Approximate values: calculated results with some random noise added.

Approximate HSE06 puts the association energy (neutral defects, > 0 is attractive) for a complex of Mg incorporated on the Zn sublattice and Si incorporated on the Zn sublattice in zinc oxide at -0.57 eV.
Our approximate HSE06 estimate of the energy to transfer the dopant from the AlN interior to the interface for interfacial Sn occupying Al or Ga lattice sites in the AlN/GaN(0001) heterostructure (impurity sheet density 2.85×10¹⁴ cm⁻²) is -0.33 eV.
For a system consisting of CsCl-type NdZn (100) deposited on D03 Fe3Si (100), the approximate r2SCAN+rVV10 interface separation energy is about 3.27 J/m².
In the approximate HSE06 description of a complex of C incorporated on the N sublattice and Zn incorporated on the Al sublattice in aluminum nitride, the (-2/-1) thermodynamic transition level above the valence band edge is 2.46 eV.
We report the approximate r2SCAN (+1/+3) thermodynamic transition level above the valence band edge for a P vacancy in indium phosphide as about 0.2 eV.
For reference, the approximate HSE06 association energy ((Ge_C-O_C)[-1] from Ge_C[0] + O_C[-1], > 0 is attractive) for Ge on C's site next to O on C's site in C (Fd-3m) is about 2.96 eV.
Estimated interface separation energy for rhombohedral Ba2BiSbO6 (10-11) deposited on trigonal MgAl2C2 (0001) (approximate r2SCAN+rVV10): about 0.44 J/m².
Applied to Bi on Si's site next to Sb on Si's site in diamond cubic Si (Fd-3m), approximate HSE06 gives the association energy (neutral defects, > 0 is attractive) as 0.00 eV.
The E_v(film) - E_v(substrate) that approximate r2SCAN+rVV10 with HSE06 band edges assigns to cubic BaSe (100) deposited on cubic AlP (110) is about 0.03 eV.
The approximate r2SCAN free energy of solute segregation to grain boundaries for cobalt containing dissolved molybdenum at 400 kelvin is -0.37 eV.
In this work, the metastable (0/+1) thermodynamic transition level above the valence band edge for a complex of Li incorporated on the Zn sublattice and N incorporated on the O sublattice in zinc oxide at the approximate r2SCAN level is about -0.69 eV.
Using approximate HSE06, we find that the change in the band offsets of In0.5Al0.5As relative to In0.5Ga0.5As for O in place of As at the interface of In0.5Al0.5As on In0.5Ga0.5As(001) (1.44×10¹⁴ per cm²) is about 0.03 eV.
For a complex of S incorporated on the P sublattice and Zn incorporated on the Ga sublattice in gallium phosphide, we find the approximate HSE06 association energy (neutral defects, > 0 is attractive) to be about 3.4 eV.
For the φ_Bn of Pm-3n W(110) on P21/m ZrS3(001) (remark: this method failed a lab check: a barrier's change between two metals on one substrate), approximate r2SCAN+rVV10 with HSE06 band edges yields -0.12 eV.
